Ba2ZnBi2 (space group Pbcm); ML-r²SCAN+rVV10; estimated smallest direct gap 0.4 eV
GaRuVO5 (space group #13); ML-r²SCAN+U; estimated smallest direct gap 0.5 eV
K2NaScAs2 (space group #72); ML-r²SCAN+rVV10; estimated smallest direct gap 1.8 eV
BiGaO2(CO3) (space group #62); ML-r²SCAN+rVV10; estimated smallest direct gap 3.8 eV